Surrogate-model predictions for possibly hypothetical materials (not calculations):

V$_{\mathrm{In}}$ migration in InTaO$_3$ in Pnma (ion charge: 3, path: the easiest) was studied in ML-r2SCAN+U on a learned potential's paths, where its diffusion barrier equals 0.97 eV.
Li$_4$Sb$_2$Te$_6$ in P$\bar{3}$1m was studied in ML-DFT-HSE06, where its predicted electronic band gap equals 0.00 eV.
Within ML-r2SCAN+U+rVV10, Rb$_2$VI$_2$F$_4$ in I4/mmm is found to have an effective mass of electrons of 20.1 m_0.
Within ML-RPBE, the (210) surface of MnAl2 in Pnma is found to have an adsorption energy of atomic nitrogen at the GGA-RPBE level of -0.72 eV.